Approximate values: calculated results with some random noise added.

When Al on Sc's site next to N on O's site in cubic Sc2O3 (Ia-3) is treated with approximate r2SCAN, the lowest calculated energy vs. the NN pair (charge -1, separation 3.87 Å) is -0.33 eV.
The predicted dopant segregation energy referenced to the bulk for the Sn-doped a-Ti0.50Ge0.50/Ge contact (sample 2, dopant on Ge site 1 in plane 3, with 4 Ge neighbors), using approximate HSE06 + SOC, is about 0.08 eV.
Estimated Arrhenius activation energy for diffusion for vacancy-mediated Ni diffusion on the Au sublattice in Au (remark: 2 of the search's elastic bands or relaxations gave no result, which could hide a lower path) (approximate r2SCAN): 1.99 eV.
In this work, the (3+/6+) CTL above the VBM for the (V_O–N_O) defect complex in zircon-type HfSiO4 (remark: the host may rearrange around N_O–v_O(+6); N_O–v_O(+6) may not be converged) at the approximate PBE0 level is 0.65 eV.
Applied to the Al0.125Ga0.875P–AlP heterointerface, (001) orientation, at the in-plane lattice constant of GaP, approximate HSE06 + SOC gives the hole barrier from the first layer into the second layer as about 0.6 eV.
Modelling the (C_i–S_C) defect complex in 4H-SiC (remark: S_C–C_i(-1) has rearranged away from the named sites) with approximate HSE06, one finds that the complex binding energy (isolated defects minus complex) for n-type limit, E_F = E_c is 1.98 eV.
With the approximate r2SCAN functional, the dopant energy at the interface relative to that in bulk In0.5Al0.5As for Sc substituting for Al or In at the In0.5Al0.5As/InP(001) interface (sheet concentration of 1.43×10¹⁴ atoms/cm²) works out to -0.2 eV.
Estimated unrelaxed interfacial separation energy per unit area for largely disordered Zn3Pt in contact with amorphous Al2O3, interfacial oxygen 2 nm⁻² (remark: a learned potential made the glass) (approximate r2SCAN): about 2.4 J/m^2.
For the electron barrier from the bottom layer into the top layer of the SrFI/MoTe2 vdW heterojunction, approximate r2SCAN+rVV10 with HSE06 band edges yields about 1.9 eV.
Within the approximate HSE06 approximation, the ΔE_m for 3D migration for Sb_i diffusion in indium phosphide (InP) (3+ charge state) takes the value about 0.78 eV.
If you need the ΔE_m for 3D migration for Ge_i diffusion in zinc-blende BN (neutral charge state), approximate HSE06 gives 6.12 eV.
Method: approximate r2SCAN; property: dopant energy at the interface relative to that in bulk Si0.75Ge0.25; structure: Sb_Ge or Sb_Si at the interface between Si and the Si0.75Ge0.25(001) substrate (sheet concentration of 1.66×10¹⁴ atoms/cm²) (remark: the alloy is an ordered stand-in); value: 0.00 eV.
Note on the (Y_Sn–Ga_Sn) defect complex in alpha-SnO: (0/2+) CTL above the VBM with approximate r2SCAN is about -0.24 eV.
Here the complex binding energy (isolated defects minus complex) for neutral pair from neutral constituents for the (Sb_Si–Sb_Si) defect complex in Si is given by approximate HSE06 as about 0.2 eV.
In this work, the metastable (2−/−) CTL below the CBM for a vacancy of O next to a vacancy of Zr in HfZrO4 (Pc, an ordered alloy) at the approximate HSE06 level is about 4.2 eV.
In approximate HSE06 + SOC, the electron barrier from the first layer into the second layer associated with the GaP0.0625Sb0.9375–In0.75Al0.25P0.3125Sb0.6875 heterointerface, (001) orientation, at the in-plane lattice constant of GaSb is -0.09 eV.
